A fitted model's guesses for materials that may not exist:

When monoclinic Mo2Y2O9 (space group P21/c) is calculated with ML-DFT (r2SCAN), the shear elastic modulus is 49 GPa.
We ran ML-DFT (r2SCAN) on orthorhombic Sc6Nb3V6Zn2H3C10 (space group Cmm2) and found that its shear elastic modulus is 108 GPa.
We ran ML-DFT (r2SCAN) on monoclinic Co6Ni2Se (space group Pm) and found that its shear elastic modulus is 55 GPa.
We ran ML-DFT (r2SCAN) on tetragonal Zr2Ta4S (space group P4/nmm) and found that its shear elastic modulus is 53 GPa.